Rough figures, taken from calculations and perturbed at random

monoclinic HfO₂ (space group P2₁/c), Sn-Sn pair (Sn_Hf–Sn_Hf)
functional: approximate hybrid DFT (HSE06)
remark: some electrons of Sn_Hf–Sn_Hf(-4) may be the host's own; the host may rearrange around Sn_Hf–Sn_Hf(-4)
transition level above valence band (-2/-4): 4.59 eV